## Ce4Ni6Al23 in C2/m
ML-r2SCAN meta-GGA results
largest local spin moment inside an integration sphere: 0.91 μ_B

## Ca2Au3In4Si2 in Cmmm
ML-r2SCAN meta-GGA results
Pugh ratio (K/G): 2.80

## Co5As2NSe in P4/mmm
ML-r2SCAN+rVV10 results
reflectance at the dip minimum: 45.5 %

## YIn5Al2 in I4/mmm
ML-r2SCAN meta-GGA results
unscreened free-electron (Drude) plasma energy: 6.82 eV

## K2Mn2CrO6 in C2
ML-r2SCAN+U shifted to the HSE06 gap results
589 nm refractive index: 2.11

## ordered Ag3As0.5P0.5 in Pm-3m
ML-r2SCAN meta-GGA results
mean ε2 over 800–2500 nm (interband only, no Drude term): 17.5

## Se2O2N2Br2 in P2_1/c
ML-r2SCAN+rVV10 results
atomic volume: 22.2 Å^3/atom

## Y6Cr2CdS13 in C2/m
ML-r2SCAN meta-GGA results
maximum phonon gap width Δω_max: 2 cm⁻¹